Predictions of a model fitted to DFT for known or invented materials (not calculations).

ML-r2SCAN+rVV10 run on amorphous Al60Hf34La6 oxide (remark: a learned potential made the glass) finished: density = 5.9 g/cm³
ML-r²SCAN run on V4Rh5Sb5 (space group I-4) finished: electronic permittivity = 23